ML-r2SCAN meta-GGA predicts that Ga10Ag5Ir3Pd2 (R3m) has a states at the Fermi level of 0.292 per eV per atom.
ML-r2SCAN meta-GGA gives Lu1 O6 P2 Tl1 (P2$_{1}$) a distance to the next conduction band of 0.14 eV.
ML-r2SCAN meta-GGA predicts that La2Cu4P3 (I-4m2) has an elastic constant (C66) of 52.5 GPa.
ML-r²SCAN+rVV10 shifted to the HSE06 gap predicts that Cd1 Ge1 K2 Te4 (I$\bar{4}$2m) has an onset of direct absorption at 10 per μm of 2.37 eV.
ML-r²SCAN+rVV10 predicts that P42/mnm ZnF2(100) on I-42d CuAlSe2(110) has a shortest distance across of 1.74 Å.
ML-r2SCAN meta-GGA gives Ir3 Rb6 Si1 Sn8 (Amm2) a rms Fermi velocity of 3.33 ×10⁵ m/s.
ML-r²SCAN+SOC predicts that Ac1 Bi1 F8 K2 (Pmmm) has a valence spin splitting coefficient α of 0.0000 eV Å.
ML-r²SCAN+rVV10 gives Ba6In4GaPt3 (P-4m2) a reflectance (550 nm) of 49.0 %.